Formula & Symmetry & System & Method & Remark & Result \\
\hline
amorphous Si82Pr14Al4 oxynitride with 19% N & - & - & ML-hybrid DFT (HSE06) & a learned potential made the glass & predicted band gap including tail states 4.7 eV \\
non-crystalline 81ZnO·10ZrO$_2$·9GeO$_2$ & - & - & ML-r2SCAN+rVV10 & a learned potential made the glass & density 5.4 g/cc \\
amorphous Zn61Sn23Lu11Ga5 oxide & - & - & ML-r2SCAN+rVV10 & a learned potential made the glass & density 6.5 g/cc \\
LiNbPb2O6 & R3c & - & ML-hybrid DFT (HSE06) & - & predicted E$_{gap}$ 2.2 eV \\
calcium bismuth sulfide (CaBi$_2$S$_4$) & R$\bar{3}$m, #166 & - & ML-r2SCAN+rVV10 & - & predicted E$_{gap}$ 1.5 eV \\
non-crystalline 50ZnO·16.3B$_2$O$_3$·22.1WO$_3$·11.6HfO$_2$ & - & - & ML-r2SCAN+rVV10 & a learned potential made the glass & Young's modulus 65 GPa \\
Ni$_2$OsGa intermetallic & R$\bar{3}$, #148 & (11$\bar{2}$0) surface & ML-DFT (r2SCAN) & - & electron work function 4.8 eV \\
a-Be$_{0.7}$Si$_{0.3}$O$_{0.95}$N$_{0.24}$ on GaN & - & - & ML-r2SCAN with hybrid band edges & a learned potential made the glass; this method failed a lab check & conduction band discontinuity (Be$_{0.7}$Si$_{0.3}$O$_{0.95}$N$_{0.24}$ minus GaN) 3.2 eV \\
a-Al$_2$O$_3$/InPt interface & - & - & ML-DFT (r2SCAN) & a learned potential made the glass; this method failed a lab check & eWF 4.3 eV \\
MnWO3F2 & Cmcm & - & ML-r2SCAN+U & - & formation energy from the elements -2.5 eV/atom \\
non-crystalline La$_{0.63}$Al$_{0.19}$Nb$_{0.18}$O$_{0.985}$N$_{0.463}$ & - & - & ML-r2SCAN+rVV10 & a learned potential made the glass & Young's modulus 85 GPa \\
magnesium zinc oxide (Mg$_7$ZnO$_8$) & P4/mmm, #123 & magnesium vacancy hopping, ion charge: 2, path: the easiest & ML-r2SCAN+U on a learned potential's paths & - & migration energy 2.0 eV \\
Pa$\bar{3}$ CuS$_2$ (100) deposited on I$\bar{4}$2m Ag$_2$ZnSnS$_4$ (001) & - & - & ML-r2SCAN+rVV10 with HSE06 band edges & this method failed a lab check & electron Schottky barrier 1.0 eV \\
LiGe$_2$N$_3$ & Cmc2$_1$, #36 & (100) surface, from the bulk band edges & ML-hybrid DFT (HSE06) & - & IP 7.3 eV \\
Cu16Zr7GeO32 & C2/m & (20-1) surface & ML-DFT (r2SCAN) & - & E$_{surf}$ 0.9 J m-2 \\
LaMgAg$_4$ intermetallic & I4mm, #107 & (100) surface & ML-DFT (r2SCAN) & - & electron work function 3.7 eV \\
Sc$_5$Al$_4$ intermetallic & C2/m, #12 & - & ML-DFT (r2SCAN) & - & incompressibility 74 GPa \\
Ag$_8$Ni$_8$Nb$_8$Ti$_7$Dy & Amm2, #38 & - & ML-DFT (r2SCAN) & - & plasma frequency ω$_p$ 2.2 eV \\
a-YO$_{0.91}$N$_{0.39}$ on Ge & - & - & ML-r2SCAN with hybrid band edges & a learned potential made the glass; this method failed a lab check & conduction band discontinuity (Y$_1$O$_{0.91}$N$_{0.39}$ minus Ge) 1.6 eV \\
β-Al$_{0.25}$In$_{0.5}$Ga$_{1.25}$O$_3$/β-Ga$_2$O$_3$ heterostructure, pseudomorphic on β-In$_{0.25}$Ga$_{1.75}$O$_3$(001) & - & - & an ML model of a dielectric-dependent hybrid with spin–orbit coupling & this method failed a lab check & CBO (β-Ga$_2$O$_3$ − β-Al$_{0.25}$In$_{0.5}$Ga$_{1.25}$O$_3$) 0.1 eV \\
I4/mmm Ba2PbO4(001) on Pm-3m RbAu(110) & - & - & ML-r2SCAN+rVV10 & this method failed a lab check & work of separation per unit area 0.6 J m-2 \\
R3m GeTe (11$\bar{2}$0) on top of R$\bar{3}$c LaAlO$_3$ (10$\bar{1}$4) & - & - & ML-r2SCAN+rVV10 with HSE06 band edges & - & VBO (GeTe − LaAlO$_3$) 3.7 eV \\
non-crystalline 53.8La$_2$O$_3$·24.6TeO$_2$·21.5TiO$_2$ & - & - & ML-DFT (r2SCAN) & a learned potential made the glass & total dielectric constant (electronic + ionic) 23 \\
TaNi$_2$/Ga$_2$AsSb (001) Schottky junction & - & - & ML-DFT (r2SCAN) & - & interfacial energy per unit area (γ$_{int}$) 0.9 J m-2 \\
Cu(111) on MgF2(110) (rutile structure) & - & - & ML-r2SCAN+rVV10 & this method failed a lab check & interface separation energy 0.5 J m-2 \\
non-crystalline 52Ga$_2$O$_3$·33La$_2$O$_3$·15B$_2$O$_3$ & - & - & ML-r2SCAN+rVV10 & a learned potential made the glass & Young's modulus 82 GPa \\
Pnma Ni$_2$Si (001) grown on P2$_1$/c Bi$_2$O$_3$ (10$\bar{1}$) & - & - & ML-r2SCAN+rVV10 & this method failed a lab check & work of separation per unit area 1.6 J m-2 \\
a-Al$_2$O$_3$/crystalline Zr$_3$WN$_4$ interface & - & - & ML-DFT (r2SCAN) & a learned potential made the glass; this method failed a lab check & eWF 4.5 eV \\
a-SiO$_2$/CaMo interface & - & - & ML-DFT (r2SCAN) & a learned potential made the glass & unrelaxed W$_{ad}$ 2.6 J m-2 \\
Sn3GeTe4 & R3m & - & ML-r2SCAN+rVV10 & - & m$_h$* 0.12 m_0 \\
non-crystalline Ga$_3$Si$_{20}$Te$_{22}$Se$_{55}$ & - & - & an ML model of a learned potential & - & density 3.9 g/cc \\
TeO$_2$ (100) covered by Be (0001) & - & - & ML-r2SCAN+rVV10 with HSE06 band edges & - & electron Schottky barrier 2.0 eV \\